Machine-learning estimates, not calculations

With ML-r2SCAN+rVV10, we obtain for Ir(001) on NaCl(001) (rock salt structure) (remark: this method failed a lab check: a work of adhesion's change between two substrates) a work of interfacial separation per unit area of 0.55 J/m2.